Surrogate-model predictions

1. monoclinic HfO2, niobium at a hafnium site paired with a C_i interstitial: estimated HSE06 reaction energy gain for Nb_Hf(+1) + C_i(+4) → Nb_Hf–C_i(+5) -0.63 eV
2. hexagonal La2O3, complex of chlorine on the oxygen site and zirconium on the lanthanum site: estimated HSE06 binding energy (Fermi level at mid-gap) 0.45 eV
3. bixbyite In2O3 [Ia-3], C on O's site next to interstitial O: ML-HSE06 stabilization energy of the pair in C_O(+2) + O_i(0) → C_O–O_i(+2) 3.83 eV
4. β-Ga2O3, P substituting for O paired with Se on the O site: estimated HSE06 binding energy at E_F = mid-gap 0.78 eV
5. HfZrO4 [Pc], 1NN complex of the F_i defect with the N-on-O substitution, an ordered alloy: estimated HSE06 complex binding energy, N_O(+5) + F_i(0) → N_O–F_i(+5) 1.47 eV
6. monoclinic ZrO2, nearest-neighbour configuration of one Mg atom in place of a host Zr atom and Li substituting for Zr: ML-HSE06 binding energy for Li_Zr(-1) + Mg_Zr(0) → Li_Zr–Mg_Zr(-1) 1.16 eV
7. silicon, defect pair of a Cu interstitial defect and a vanadium interstitial defect: ML-predicted HSE binding energy (positive if they attract) (Cu_i(+1) + vanadium_i(+1) → Cu_i–vanadium_i(+2)) 0.09 eV
8. cuprite Cu2O, H atom at an interstitial site beside a Fe atom at an interstitial site: ML-HSE06 energy released by the reaction Fe_i(+1) + H_i(0) → Fe_i–H_i(+1) 1.01 eV
9. wurtzite AlN, Ti_Al-Cr_i pair: ML-HSE06 fixed-charge binding energy for Ti_Al(-1) + Cr_i(0) → Ti_Al–Cr_i(-1) 1.2 eV
10. InGaZnO4 [P2/m], Ge on Ga's site next to interstitial F, an ordered alloy: ML-HSE06 association energy for Ge_Ga(+1) + F_i(-1) → Ge_Ga–F_i(0) 0.38 eV
11. zinc-blende GaAs, Sn on the Ga sublattice immediately neighbouring F occupying one As site: ML-estimated HSE06 binding energy evaluated at the valence band's top -0.6 eV
12. α-Al2O3 [R-3c], extra Cu atom between lattice sites in the first coordination shell of Ge substituting for Al: ML-estimated HSE06 binding energy (positive if they attract) (Fermi level at the conduction band's bottom) 0.92 eV
13. 2H-MoS2 [P63/mmc], Te substituting for S beside a C_S substitution: surrogate HSE06 binding energy (positive if they attract) (C_S(-2) + Te_S(0) → C_S–Te_S(-2)) 0.31 eV
14. diamond (C), nearest-neighbor pair of a H interstitial and Mo on the C site: ML-predicted HSE06 binding energy (positive if they attract) (between neutral defects) 2.29 eV
15. zinc-blende GaP, nearest-neighbour configuration of the Fe-on-Ga substitution and Ga at a site normally held by P: estimated HSE06 neutral binding energy 1.02 eV
16. 4H-SiC, Be on Si's site next to Zn on Si's site: ML-estimated HSE06 binding energy (positive if they attract) (Be_Si(-1) + Zn_Si(-1) → Be_Si–Zn_Si(-2)) -0.01 eV